Formula  Symmetry  Functional  Solar energy absorption of an opaque layer [%]
BiSn5Rh6  #174  ML-DFT (r2SCAN)  42
Au2Lu3Ge4  #12  ML-DFT (r2SCAN)  45
SCuGa  #12  ML-DFT (r2SCAN)  64
Mg4PdRh2W  P3m1  ML-DFT (r2SCAN)  40
ZrY5Ge3Se3  #8  ML-DFT (r2SCAN)  61
SnAl7In2  #65  ML-DFT (r2SCAN)  12
ZnAuAg  #194  ML-DFT (r2SCAN)  16
RuPdTe6  #148  ML-r²SCAN+rVV10  36
InNi2Sn  #123  ML-DFT (r2SCAN)  40
CaAl5  P6/mmm  ML-DFT (r2SCAN)  24
Sc5GeS5  #12  ML-DFT (r2SCAN)  68
BaSi3Pd2  #63  ML-DFT (r2SCAN)  45
Ca2Au3Al4B2  Cmmm  ML-DFT (r2SCAN)  37
Sn2Al3CoSc3  #189  ML-DFT (r2SCAN)  50
LaZn2Sc  Amm2  ML-DFT (r2SCAN)  40
Al3Pd4Fe  #221  ML-DFT (r2SCAN)  35
La2ZnSn3  Pmm2  ML-DFT (r2SCAN)  44
Mg2Cu3Zn  P63/mmc  ML-DFT (r2SCAN)  22
SnPd2AuSc  #107  ML-DFT (r2SCAN)  43
NiCuGaIn  #71  ML-DFT (r2SCAN)  34
Y5Ge3C  #193  ML-DFT (r2SCAN)  54
Nb2Se3  P21/m  ML-DFT (r2SCAN)  59
Ag16Ge2PdAu7  #12  ML-DFT (r2SCAN)  24
Pt3PdZn6Sr6Ba14  #82  ML-DFT (r2SCAN)  43